# Surrogate-model predictions for known or invented materials (not first-principles results)

When Rb2Sc6Si2Hg3Se17 in P3c1 is calculated with ML-r2SCAN meta-GGA, the electronic permittivity by r2SCAN is 6.89. We ran ML-HSE06, on the structure from r²SCAN+U on Se2SiO4 in Fd-3m and found that its electronic permittivity is 3.77. We ran ML-HSE06 hybrid DFT on Nd2MgSnS3O15 in C2/c and found that its electronic permittivity is 2.83. When Li2O2 in P4_12_12 is calculated with ML-r2SCAN meta-GGA, the electronic permittivity is 2.68. When Y2HgS4 in P2_12_12_1 is calculated with ML-r2SCAN meta-GGA, the electronic permittivity by r2SCAN is 6.56. When GaZrF5 in C2/c is calculated with ML-HSE06 hybrid DFT, the electronic permittivity is 2.54. We ran ML-HSE06, on the structure from r²SCAN on SrTiGe8O19 in P-1 and found that its electronic permittivity in HSE06 is 3.58. We ran ML-r2SCAN meta-GGA on Ba3PbF8 in I4/mmm and found that its electronic permittivity by r2SCAN is 2.49.